These calculated values have been blurred a little, so none is exact.

Method: approximate r²SCAN+rVV10; property: ideal work of separation; structure: I41/amd YSi2(103) on Ibam SiSe2(100) (remark: this method failed a lab check: work of separation); value: 0.2 J/m2.
Checked the approximate r²SCAN GB segregation energy at the energetically preferred site for the Co impurity in Ir at T = 500 K and got -0.40 eV.
Our approximate HSE estimate of the E<sub>m</sub> along [0 0 1] for migration of the N interstitial in orthorhombic YF<sub>3</sub> (triply negative) (remark: r2SCAN's barrier changed by +0.31 eV from the smaller supercell to the larger, so it may not be converged in the cell's size) is 1.53 eV.
Question: For the Al-S pair (Al<sub>C</sub>–S<sub>C</sub>) in diamond (C), what is the charge-state transition level (0/−) referenced to the VBM in approximate r²SCAN? Answer: about 4.08 eV.
In the approximate r²SCAN+rVV10 with HSE06 band edges description of a MoSSe/WSi<sub>2</sub>N<sub>4</sub> van der Waals heterostructure, the E<sub>c</sub>(MoSSe) - E<sub>c</sub>(WSi<sub>2</sub>N<sub>4</sub>) is about -0.6 eV.
According to approximate r²SCAN+rVV10, the ideal work of separation for P31c Si3N4(10-10) on P21/c Ba3P14(10-1) equals about 1.0 J/m2.
In the approximate HSE description of the Ti–vacancy pair moving on the La sublattice in hexagonal La<sub>2</sub>O<sub>3</sub> (doubly negative), the barrier to migration along the (0 0 1) plane is about 2.23 eV.
If approximate r²SCAN is used for a C-for-O substitution (C<sub>O</sub>) in ordered Hf<sub>0.5</sub>Zr<sub>0.5</sub>O<sub>2</sub> (#7, ordered alloy) (remark: the host may rearrange around C_O(+4)), the resulting charge-state transition level (4+/3+) referenced to the VBM is about 2.05 eV.
Method: approximate PBE0; property: charge-state transition level (2−/3−) referenced to the VBM; structure: the N-Ti pair (N<sub>O</sub>–Ti<sub>Hf</sub>) in hafnon (HfSiO<sub>4</sub>); value: 6.99 eV.
Approximate r²SCAN (VASP, on a learned potential's structure, cutoff ev: 450, mesh ang: 32, semicore: True) | the C-doped Ru (10-11) GB (interstitial site 1) | segregation energy per defect | about -0.22 eV
